ML estimates

Calculations on the (110) facet of HfCN₂ (P4/mmm) with ML-RPBE yield a RPBE E_ad(NH₂) of 0.07 eV.

Calculations on the (011̄2) facet of Cu₃Al₄O₉ (R3̄) with ML-DFT-r2SCAN yield an IP of 5.62 eV.